Task: estimate the ML-r²SCAN result for Al₄SbSiTe₃ [P6₃, no. 173] (at T = 300 K).
Answer: lattice thermal conductivity without isotope scattering 8.8 W m-1 K-1